Surrogate-model predictions

estimated r2SCAN+rVV10 predicts that cubic Pd3Sn(111) with a body-centered tetragonal In(101) overlayer has a work per unit area to separate the interface into two free surfaces of 2.15 J m⁻². estimated r2SCAN+rVV10 gives fluorite ThO2(111) with a tetragonal CdSiAs2(110) overlayer a work per unit area to separate the interface into two free surfaces of 0.64 J m⁻². estimated r2SCAN+rVV10 gives Cmcm NbB(001) on Fm-3m HoTe(100) a work per unit area to separate the interface into two free surfaces of 2.27 J m⁻². estimated r2SCAN+rVV10 predicts that Nb(110) on ZrSi(210) (FeB structure) (remark: this method has passed no lab check, and failed one on pairs that react) has a reversible work per unit area to separate the interface into two free surfaces of 3.58 J m⁻². estimated r2SCAN+rVV10 predicts that ferroelectric orthorhombic ZrO2(100) with a C40 TaGe2(10-11) overlayer (remark: this method failed a lab check: work of separation) has a work per unit area to separate the interface into two free surfaces of 1.29 J m⁻². estimated r2SCAN+rVV10 predicts that cubic LiCl(100) with a rock-salt LiI(110) overlayer has a work per unit area to separate the interface into two free surfaces of 0.23 J m⁻². estimated r2SCAN+rVV10 gives antifluorite K2Te(110) with a bcc Na(100) overlayer (remark: this method failed a lab check: work of separation) a work per unit area to separate the interface into two free surfaces of 0.28 J m⁻². estimated r2SCAN+rVV10 predicts that cubic SnTe(110) with an orthorhombic Ti3B4(001) overlayer (remark: this method failed a lab check: work of separation) has a work per unit area to separate the interface into two free surfaces of 1.84 J m⁻². estimated r2SCAN+rVV10 predicts that hexagonal WC(10-10) with a Cu3Au-type PaIr3(100) overlayer has a work per unit area to separate the interface into two free surfaces of 5.72 J m⁻². estimated r2SCAN+rVV10 gives orthorhombic CaB2O4(001) with a cubic GeTe(110) overlayer a work per unit area to separate the interface into two free surfaces of 0.35 J m⁻². estimated r2SCAN+rVV10 gives trigonal Ti2O(10-10) with a cubic MgPd(100) overlayer a work per unit area to separate the interface into two free surfaces of 4.14 J m⁻². estimated r2SCAN+rVV10 predicts that cubic V3Ge(100) with a cubic LaPb3(110) overlayer has a work per unit area to separate the interface into two free surfaces of 2.28 J m⁻². estimated r2SCAN+rVV10 predicts that rhombohedral KLuS2(10-14) with an orthorhombic LaRh(010) overlayer (remark: this method failed a lab check: work of separation) has a work per unit area to separate the interface into two free surfaces of 1.1 J m⁻². estimated r2SCAN+rVV10 predicts that tetragonal CuAl2(211) with a cubic ThN(100) overlayer has a work per unit area to separate the interface into two free surfaces of 2.26 J m⁻². estimated r2SCAN+rVV10 gives orthorhombic SrCaSi(001) with a trigonal AgScSe2(10-12) overlayer a work per unit area to separate the interface into two free surfaces of 1.19 J m⁻². estimated r2SCAN+rVV10 predicts that CsCl-type NdCd(110) with a monoclinic Ni3Sn4(100) overlayer has a work per unit area to separate the interface into two free surfaces of 2.63 J m⁻².